Crystal & Symmetry & Method & Bulk over shear modulus \\
\hline
NbTi2B4 & Immm & ML-r²SCAN & 1.093 \\
Nb2Al9Cu3W2 & P4/mmm & ML-r²SCAN & 1.60 \\
Zr-Ta-W compound Zr$_2$TaW$_3$ & #166 & ML-r²SCAN & 2.54 \\
yttrium iridium antimonide (YIr$_3$Sb$_2$) & #220 & ML-r²SCAN & 3.50 \\
Rh6NiAg2 & C2/m & ML-r²SCAN & 2.35 \\
Ca-Y-In compound Ca$_3$YIn$_4$ & #123 & ML-r²SCAN & 1.78 \\
calcium lanthanum sulfide (Ca$_3$La$_5$S$_8$) & #166 & ML-r²SCAN & 1.72 \\
cesium gold chloride (Cs$_3$Au$_3$Cl$_8$) & #15 & ML-r²SCAN+rVV10 & 2.64 \\
Hf6MnAs2 & P-62m & ML-r²SCAN & 1.81 \\
Sc-V-W compound ScV$_4$W & #12 & ML-r²SCAN & 2.58 \\
Ti-In compound TiIn$_{12}$ & #204 & ML-r²SCAN & 4.59 \\
Si$_9$Ge$_6$S$_{20}$ & #2 & ML-r²SCAN & 1.43 \\
C4H8K2N4TiBr10 & P21/c & ML-r²SCAN+U+rVV10 & 2.34 \\
Ba-Pu-Zn-Co compound Ba$_4$Pu$_3$ZnCo & #1 & ML-r²SCAN & 1.87 \\
Fe$_3$Cr$_2$Bi(AsO$_4$)$_6$ & #1 & ML-r²SCAN+U & 2.59 \\
Nd$_3$AgSiSe$_7$ & #173 & ML-r²SCAN+rVV10 & 1.97 \\